Rough figures, taken from calculations and perturbed at random

1. ferroelectric orthorhombic HfO₂, C_{O}–Sr_{Hf} complex: approximate hybrid DFT (HSE06) binding energy (positive if they attract) (C_O(+1) + Sr_Hf(-2) → C_O–Sr_Hf(-1)) 1.03 eV
2. sapphire (Al₂O₃), Ca_{Al}–V_{O} complex: approximate hybrid DFT (HSE06) binding energy (positive if they attract) (Ca_Al(-1) + v_O(0) → Ca_Al–v_O(-1)) 0.99 eV